Surrogate-model predictions

4H-CSi, Mn–F defect pair (Mnᵢ–Fᵢ)
functional: ML-predicted HSE06
binding energy (positive if they attract) (F_i(-1) + Mn_i(+2) → F_i–Mn_i(+1)): 1.62 eV

zinc-blende InP [F4̄3m], C–C defect pair (Cᵢ–C_In)
functional: ML-HSE06
binding energy (positive if they attract) (between neutral defects): 2.33 eV